formula; space group; functional; birefringence at 589 nm
Sc₂Se₂S; Immm, #71; ML-r²SCAN+rVV10 shifted to the HSE06 gap; 0.3
AcCuPH; P3m1, #156; ML-r²SCAN shifted to the HSE06 gap; 0.5
Ra₃Ni₂O₅; P2/c, #13; ML-r²SCAN+U shifted to the HSE06 gap; 0.19
Ra2Tl3P3H4F26; R3m; ML-r²SCAN shifted to the HSE06 gap; 0.015
Y2AlCrO6; P21/c; ML-r²SCAN+U shifted to the HSE06 gap; 0.03
N₉H₄O₄; C2/c, #15; ML-r²SCAN+rVV10 shifted to the HSE06 gap; 0.6
Na2PrCl5; Pnma; ML-r²SCAN+rVV10 shifted to the HSE06 gap; 0.017
YBiSe₃; R3m, #160; ML-r²SCAN+rVV10 shifted to the HSE06 gap; 0.3
Zn₃BiO₃Cl₃; Pnma, #62; ML-r²SCAN shifted to the HSE06 gap; 0.04
AcScV2W4O16; P21/c; ML-r²SCAN+U shifted to the HSE06 gap; 0.4
EuZrNbO₆; Pna2₁, #33; ML-r²SCAN shifted to the HSE06 gap; 0.07
Rb2SeF4; I4/mmm; ML-r²SCAN+rVV10 shifted to the HSE06 gap; 0.20
RuBr₃Cl; Cc, #9; ML-r²SCAN+rVV10 shifted to the HSE06 gap; 1.0
Ag₂Mo₃O₉(SO₃); P1̄, #2; ML-r²SCAN shifted to the HSE06 gap; 0.3
C₁₆Cs₁₀O₂Mo; P1̄, #2; ML-r²SCAN+rVV10 shifted to the HSE06 gap; 0.15
MnNi₄As₃O₁₂; P1̄, #2; ML-r²SCAN+U shifted to the HSE06 gap; 0.06
Pb₄O₂SN₂; C2/m, #12; ML-r²SCAN+rVV10 shifted to the HSE06 gap; 0.6
Se₁₀H₁₆N₄Te₅; C2/c, #15; ML-r²SCAN+rVV10 shifted to the HSE06 gap; 1.2
NaCa₄(BO₃)₃; Ama2, #40; ML-r²SCAN shifted to the HSE06 gap; 0.03
RbCo₂F₇; C2/c, #15; ML-r²SCAN shifted to the HSE06 gap; 0.09
Al10Sn2S6I3Br16F3; Pccm; ML-r²SCAN+rVV10 shifted to the HSE06 gap; 0.09
C₁₈H₂₈Cl₂O₂; P1̄, #2; ML-r²SCAN+rVV10 shifted to the HSE06 gap; 0.20
PbNa4F7; Cm; ML-r²SCAN shifted to the HSE06 gap; 0.07
Ba₄Ca₂Sc₂Co₄O₁₅; Cc, #9; ML-r²SCAN+U shifted to the HSE06 gap; 0.11
CaY₂WO₆; P1, #1; ML-r²SCAN+U shifted to the HSE06 gap; 0.11
Cd₃SiP₂S₂; P4̄m2, #115; ML-r²SCAN shifted to the HSE06 gap; 0.04
P18H18Bi2Br6S4; P-1; ML-r²SCAN shifted to the HSE06 gap + spin-orbit coupling; 0.23
InGaSb₂; I4̄2d, #122; ML-r²SCAN+rVV10 shifted to the HSE06 gap; 0.06
Mn(GaH₄)₂; I4₁/acd, #142; ML-r²SCAN shifted to the HSE06 gap; 0.03
Sr5Cr5S14; P1; ML-r²SCAN+U shifted to the HSE06 gap; 0.6
LuMo(PO4)3; R3c; ML-r²SCAN shifted to the HSE06 gap; 0.023
C10H12CoF2O6S; C2/c; ML-r²SCAN+rVV10 shifted to the HSE06 gap; 0.15